Estimated by a model fitted to DFT

crystal; method; remark; work of separation [J/m²]
HfRu(110)/Hf2Si(211); ML-estimated r2SCAN+rVV10; -; 4.13
Pm-3m FeNi3(100) on C2/c Cu6Sn5(001); ML-estimated r2SCAN+rVV10; -; 3.1
NbSi2(0001)/ThCl4(101); ML-estimated r2SCAN+rVV10; this method failed a lab check: work of separation; 0.67
MgAg(100)/Ta2Si(112); ML-estimated r2SCAN+rVV10; -; 2.57
KYS2(0001)/LiI(100); ML-estimated r2SCAN+rVV10; -; 0.18
Hf5Al3N(0001)/HfTe2(0001); ML-estimated r2SCAN+rVV10; -; 1.33
Rb2Se(111)/Ge2Sb2Te5(0001); ML-estimated r2SCAN+rVV10; -; 0.2
Pt6Si5(001)/Ir(111); ML-estimated r2SCAN+rVV10; -; 4.75
R-3m NaHF2(01-12) on R-3m RbLaS2(10-11); ML-estimated r2SCAN+rVV10; -; 0.37
Ir(111) deposited on WSi-terminated W5Si3(110) (W5Si3 structure); ML-estimated r2SCAN+rVV10; this method has passed no lab check, and failed one on pairs that react; 5.12
CsBr(110)/TiS3(10-1); ML-estimated r2SCAN+rVV10; -; 0.28
Pm-3m Cu3Au(100) on Im-3m Ta(100); ML-estimated r2SCAN+rVV10; -; 3.89
W(110) deposited on OsO2(101) (rutile structure); ML-estimated r2SCAN+rVV10; this method has passed no lab check, and failed one on pairs that react; 4.53
AgMg(110) deposited on Si-terminated V3Si(111) (A15 structure); ML-estimated r2SCAN+rVV10; this method has passed no lab check, and failed one on pairs that react; 2.27
Cu(100)/Ba2ZnO3(001); ML-estimated r2SCAN+rVV10; this method failed a lab check: work of separation; 1.12
Sr(111) deposited on ReB2(10−10) (rhenium diboride structure); ML-estimated r2SCAN+rVV10; this method has passed no lab check, and failed one on pairs that react; 2.54